Estimated by a model fitted to DFT

At the ML-estimated r²SCAN+rVV10 level, terbium monotelluride (100) [Fm3̄m] grown on K₃OI(110) [Pm3̄m] (remark: this method failed a lab check: work of separation) shows an ideal work of separation of 0.28 J/m².
According to ML-estimated r²SCAN+rVV10, F-43m InP(100) on I-42d AgGaS2(101) has an ideal work of separation of 0.9 J/m².
At the ML-estimated r²SCAN+rVV10 level, barium sulfide (100) [Fm3̄m] grown on Cu₂HgSiTe₄(001) [I4̄2m] shows an ideal work of separation of 0.69 J/m².
According to ML-estimated r²SCAN+rVV10, platinum(100) [Fm3̄m] grown on barium orthoplumbate (110) [I4/mmm] (remark: this method failed a lab check: work of separation) has an ideal work of separation of 1.76 J/m².
According to ML-estimated r²SCAN+rVV10, P4/mmm NbIr(110) on Pnma SrNbO3(010) has an ideal work of separation of 3.72 J/m².
According to ML-estimated r²SCAN+rVV10, aluminum(111) [Fm3̄m] grown on lithium(100) [Im3̄m] has an ideal work of separation of 1.29 J/m².
According to ML-estimated r²SCAN+rVV10, P63/mmc Sr(0001) on R3m GeTe(11-20) (remark: this method failed a lab check: work of separation) has an ideal work of separation of 1.35 J/m².
According to ML-estimated r²SCAN+rVV10, Cmc21 Sr2Nb2O7(010) on R-3m SmSI(0001) has an ideal work of separation of 0.27 J/m².
According to ML-estimated r²SCAN+rVV10, titanium(III) oxide (112̄0) [R3̄c] grown on TaRu(101) [P4/mmm] has an ideal work of separation of 3.7 J/m².
According to ML-estimated r²SCAN+rVV10, Pm-3m SrTl(100) on Pm-3m CoGa(110) has an ideal work of separation of 2.06 J/m².
At the ML-estimated r²SCAN+rVV10 level, cadmium(0001) [P6₃/mmc] grown on Ge₂As₂Te₅(0001) [P3̄m1] (remark: this method failed a lab check: work of separation) shows an ideal work of separation of 0.51 J/m².
According to ML-estimated r²SCAN+rVV10, P6222 NbGe2(10-10) on Fm-3m TiN(100) has an ideal work of separation of 1.73 J/m².
At the ML-estimated r²SCAN+rVV10 level, platinum(111) [Fm3̄m] grown on rubidium chloride (100) [Fm3̄m] (remark: this method failed a lab check: work of separation) shows an ideal work of separation of 0.53 J/m².
At the ML-estimated r²SCAN+rVV10 level, platinum monogermanide (001) [Pnma] grown on SrNbO₃(101) [Pnma] shows an ideal work of separation of 1.65 J/m².
At the ML-estimated r²SCAN+rVV10 level, lanthanum hexaboride (111) [Pm3̄m] grown on lanthanum indate (110) [Pnma] (remark: this method failed a lab check: work of separation) shows an ideal work of separation of 1.78 J/m².
According to ML-estimated r²SCAN+rVV10, lanthanum(111)/CuAl2-structured dimolybdenum boride (101) (remark: this method has passed no lab check, and failed one on pairs that react) has an ideal work of separation of 3.21 J/m².
According to ML-estimated r²SCAN+rVV10, Fm-3m PtIn2(111) on I4/mcm Cr5B3(001) has an ideal work of separation of 3.07 J/m².
At the ML-estimated r²SCAN+rVV10 level, BaAg₅(101̄0) [P6/mmm] grown on LaCd(100) [Pm3̄m] shows an ideal work of separation of 1.98 J/m².
According to ML-estimated r²SCAN+rVV10, AgMg(110)/zircon-structured zirconium silicate (100) (remark: this method failed a lab check: a work of adhesion's change between two substrates) has an ideal work of separation of 0.86 J/m².
According to ML-estimated r²SCAN+rVV10, cadmium diphosphide (010) [Pna2₁] grown on AlGaN₂(010) [Pmc2₁] [wurtzite (10-10)] has an ideal work of separation of 1.07 J/m².
At the ML-estimated r²SCAN+rVV10 level, Pt₂B(101̄0) [P6₃/mmc] grown on calcium hexafluoroplatinate (011̄2) [R3̄] (remark: this method failed a lab check: work of separation) shows an ideal work of separation of 0.86 J/m².
At the ML-estimated r²SCAN+rVV10 level, titanium digermanide (111) [Fddd] grown on Sc₅Ge₃(101̄0) [P6₃/mcm] shows an ideal work of separation of 2.67 J/m².
At the ML-estimated r²SCAN+rVV10 level, boron nitride (100) [F4̄3m] grown on VFeSb(100) [F4̄3m] shows an ideal work of separation of 2.24 J/m².
According to ML-estimated r²SCAN+rVV10, P42/mnm RuO2(101) on I41/amd TaBO4(110) (remark: this method failed a lab check: work of separation) has an ideal work of separation of 1.64 J/m².
According to ML-estimated r²SCAN+rVV10, strontium disulfide (001) [I4/mcm] grown on potassium zinc fluoride (100) [Pm3̄m] has an ideal work of separation of 0.99 J/m².
At the ML-estimated r²SCAN+rVV10 level, Pm-3m CoGa(110) on Pm-3n Mo3Si(110) shows an ideal work of separation of 4.38 J/m².
At the ML-estimated r²SCAN+rVV10 level, palladium monotelluride (0001) [P6₃/mmc] grown on Li₂PdO₂(001) [Immm] (remark: this method failed a lab check: work of separation) shows an ideal work of separation of 0.44 J/m².
According to ML-estimated r²SCAN+rVV10, Fm-3m NiSi2(111) on F-43m GaN(111)B (remark: this method failed a lab check: work of separation) has an ideal work of separation of 2.76 J/m².
According to ML-estimated r²SCAN+rVV10, LaCuO₃(011̄2) [R3̄c] grown on hafnium oxide (100) [P4₂/nmc] (remark: this method failed a lab check: work of separation) has an ideal work of separation of 1.7 J/m².
At the ML-estimated r²SCAN+rVV10 level, zinc oxide (101̄0) [P6₃mc] grown on barium selenide (100) [Fm3̄m] shows an ideal work of separation of 0.9 J/m².
At the ML-estimated r²SCAN+rVV10 level, TaNi₃(010) [Pmmn] grown on RbErS₂(101̄4) [R3̄m] (remark: this method failed a lab check: work of separation) shows an ideal work of separation of 1.86 J/m².
At the ML-estimated r²SCAN+rVV10 level, LaZn₅(101̄0) [P6/mmm] grown on sodium chloride (100) [Fm3̄m] (remark: this method failed a lab check: work of separation) shows an ideal work of separation of 0.45 J/m².